# Approximate values from a learned model for materials that may not exist (not simulated directly)

SnNi5B in P4/mmm, no. 123
functional: ML-r2SCAN
ρ(300 K): 16.7 uOhm cm

Co6PbSn in P4/mmm
functional: ML-r2SCAN
ρ(300 K): 21.9 uOhm cm